Estimated by a model fitted to DFT

Compound & Symmetry & System & Method & Migration barrier [eV] \\
\hline
4H-SiC & - & Asᵢ diffusion, charge state +1 & ML-r²SCAN & 2.35 \\
Ga2O3 & C2/m & H migration by the interstitial mechanism, β-phase, charge -1 & ML-predicted HSE & 1 \\
MgO & Fm-3m & Cl migration by the interstitial mechanism, rock-salt, charge +1 & surrogate r²SCAN & 1.47 \\
zinc telluride (ZnTe) & - & Seᵢ diffusion, charge state -2 & surrogate HSE & 1.16 \\
zincblende ZnS & - & Coᵢ diffusion, charge state 0 & ML-HSE & 0.47 \\
monoclinic ZrO₂ & - & Sᵢ diffusion, charge state 0 & ML-predicted HSE & 1.68 \\
LaAlO3 & R-3c & Au migration by the interstitial mechanism, rhombohedral, charge -1 & ML-predicted r²SCAN & 1.11 \\